Estimates, from a fitted model

Columns: ML-estimated formation enthalpy [eV/atom]; ML-estimated atomic volume Ω [Å³]; ML-estimated tensile modulus [GPa]; ML-estimated total thermal conductivity [W/(m K)]
Mn8Au is -0.06 14.07 170 11
CsC is -0.02 34.1 15 1.5
K2NaLaCl6 is -2.43 30.0 24 0.9
As<sub>5</sub>W<sub>8</sub> is -0.03 15.82 250 9
LiClO<sub>3</sub> is -0.78 12.67 39 1.7
HfN<sub>0.768</sub>O<sub>0.032</sub> is -1.78 12.78 340 15
Nd<sub>3</sub>O<sub>4</sub> is -3.75 15.72 130 3.2
Os<sub>2</sub>Tb is -0.27 17.89 200 10
PbMn is 0.04 21.3 67 8.0
Ta<sub>4</sub>Li<sub>2</sub>O<sub>11</sub> is -2.99 11.37 180 3.7
Ho0.7Eu0.3Br3 is -2.13 33.0 25 0.9
GdRbF<sub>4</sub> is -3.96 16.68 62 2.6
Ba<sub>2</sub>O<sub>4</sub>Tc is -2.64 15.54 140 2.4
Cd<sub>3</sub>Rb<sub>14</sub>SeCl<sub>24</sub> is -1.90 31.9 20 0.58
Cu<sub>2</sub>Fe<sub>2</sub>O<sub>5</sub> is -1.30 10.66 150 6.2
Ru<sub>2</sub>Hf is -0.40 16.01 210 11